P63/mmc Ti3SiC2(0001) on Fm-3m SrTe(100) was studied in ML-r2SCAN+rVV10 with HSE06 band edges (remark: this method failed a lab check), where its electron barrier height equals -0.04 eV.
GaSrPO (P6₃mc) was studied in ML-r2SCAN meta-GGA, where its electron effective mass equals 0.30 m0.
Within ML-r2SCAN with HSE06 band edges, c-BN (110) covered by PdCu₃ (remark: this method failed a lab check) is found to have an electron barrier height of 2.80 eV.
A (015) slab of Sn₄Cu₄Ce₃ (Immm) was studied in ML-r2SCAN+rVV10, where its surface energy equals 1.24 J/m².
Ni₅CoGdGe₄ (P4/nmm) was studied in ML-r2SCAN meta-GGA, where its shear elastic modulus equals 61 GPa.
A Li substitutional on Sr in tristrontium tungstate (R-3) was studied in ML-HSE06 hybrid DFT (remark: further charges may be stable), where its transition level ε(0/-) measured from the VBM equals 1.23 eV.
Within ML-r2SCAN+rVV10 with HSE06 band edges, Rh(001) on Li2CO3(001) (zabuyelite structure) is found to have an electron barrier height of 4.19 eV.
Within ML-r2SCAN on a learned potential's paths, C migration by the interstitial mechanism in Zr16Sb2PAuC10 (P4/mmm) (path: the easiest) is found to have a migration energy of 1.47 eV.
Within ML-r2SCAN+rVV10 with HSE06 band edges, TiAl (101)/In₂O₃ (110) (bixbyite structure) is found to have an electron barrier height of -0.59 eV.
Within ML-r2SCAN meta-GGA, La₂Ag₂GeO₆ (C2/m) is found to have an electron effective mass of 0.61 m0.
Within ML-r2SCAN meta-GGA, a (001) slab of Be₃Rb₄O₅ (C2/c) is found to have a VBM depth below vacuum of 2.66 eV.
ZnSc₂Ge₂ (P4/mbm) was studied in ML-r2SCAN meta-GGA, where its plasma energy equals 2.99 eV.